At the ML-r2SCAN meta-GGA level, HfAu<sub>4</sub>Cr (Pmm2) shows a hydrostatic bulk modulus of 145 GPa.